Approximate values from a learned model for materials that may not exist:

With ML-PBEsol, we obtain for the (01-12) surface of Ba8Ta7O24 (P-3m1) a work function φ of 2.19 eV.